Calculated results with some random noise added

crystal & symmetry & case & method & remark & result \\
\hline
hexagonal boron nitride & - & Si(B)–Si(B) center & approximate HSE06 & - & binding energy (positive if they attract) (Si_B(0) + Si_B(0) → Si_B–Si_B(0)) 1.03 eV \\
4H-silicon carbide & - & C(Si)–F(C) center & approximate HSE06 & - & transition level below conduction band (+2/+1) 1.27 eV \\
silicon-I & - & Ga(Si)–Se(Si) center & approximate HSE06 & - & binding energy (positive if they attract) (Ga_Si(-1) + Se_Si(+1) → Ga_Si–Se_Si(0)) 1.56 eV \\
β-Si3N4 & P63/m & Mg on Si's site next to interstitial O & approximate HSE06 & Mg_Si–O_i(0) can rearrange into a lower defect; Mg_Si–O_i can rearrange into a lower defect & transition level below conduction band (0/-1) 5.1 eV \\
zinc-blende gallium phosphide & #216 & interstitial Ge diffusion, neutral & approximate r2SCAN & - & migration barrier (in all three dimensions) 0.62 eV \\
2H-tungsten diselenide & #194 & P(Se)–Ta(W) center & approximate HSE06 & - & binding energy (positive if they attract) (Fermi level at the conduction band's bottom) -0.72 eV \\
monoclinic hafnium oxide & - & C(O)–Mg(Hf) center & approximate HSE06 & - & transition level below conduction band (-2/-4) 1.55 eV \\
wurtzite aluminum nitride & #186 & S(N)–Y(Al) center & approximate HSE06 & - & binding energy (positive if they attract) (S_N(+1) + Y_Al(0) → S_N–Y_Al(+1)) -0.91 eV \\
monoclinic zirconia & - & Sr(Zr)–Ta(Zr) center & approximate HSE06 & the host may rearrange around Sr_Zr(0) & binding energy (positive if they attract) (between neutral defects) 3.38 eV \\
zinc-blende GaAs & F-43m & In on Ga's site next to Si on As's site & approximate HSE06 & - & binding energy (positive if they attract) (In_Ga(0) + Si_As(-1) → In_Ga–Si_As(-1)) -0.3 eV \\
beta-gallium oxide & - & In(Ga)–V(Ga) center & approximate HSE06 & In_Ga–v_Ga can rearrange into a lower defect & transition level above valence band (-1/-2) 1.85 eV \\
rutile SnO2 & P42/mnm & Al on Sn's site next to a vacancy of O & approximate HSE06 & - & binding energy (positive if they attract) (Al_Sn(-1) + v_O(+2) → Al_Sn–v_O(+1)) 1.4 eV \\
alpha-alumina & #167 & C(O)–N(O) center & approximate HSE06 & - & binding energy (positive if they attract) (C_O(+1) + N_O(0) → C_O–N_O(+1)) 2.7 eV \\
InP & F-43m & Ge migration by the interstitial mechanism, zinc-blende, charge +2 & approximate r2SCAN & - & migration barrier (in all three dimensions) 1.15 eV \\
tetragonal tin monoxide & - & F(O)–Ga(Sn) center & approximate HSE06 & - & binding energy (positive if they attract) (F_O(+1) + Ga_Sn(-1) → F_O–Ga_Sn(0)) 0.23 eV \\
zinc-blende gallium antimonide & - & Zn(Ga)–V(Sb) center & approximate HSE06 & v_Sb can rearrange into a lower defect & binding energy (positive if they attract) (Zn_Ga(-1) + v_Sb(+1) + 2 h⁺ → Zn_Ga–v_Sb(+2)) 0.98 eV \\